Machine-learning estimates, not calculations

| Formula | Space group | System | Method | Result |
|---|---|---|---|---|
| β-Ga2O3 | C2/m | Li at an interstitial site immediately neighbouring an extra H atom between lattice sites | estimated HSE06 | binding energy (positive if they attract) (H_i(+1) + Li_i(+1) + 2 e⁻ → H_i–Li_i(0)) 0.03 eV |
| α-SnO | P4/nmm | interstitial vanadium atom neighboring boron on the tin site | estimated HSE06 | binding energy (positive if they attract) (between neutral defects) 1.8 eV |
| 4H-SiC | - | N_i interstitial beside Bi in place of one Si atom | ML-estimated HSE06 | binding energy when E_F lies at the valence band's top -0.7 eV |
| baddeleyite (ZrO2) | - | single Mg atom replacing Zr as a nearest neighbour of substitutional Mo on the Zr site | surrogate HSE06 | pair binding energy at total charge +2 0.28 eV |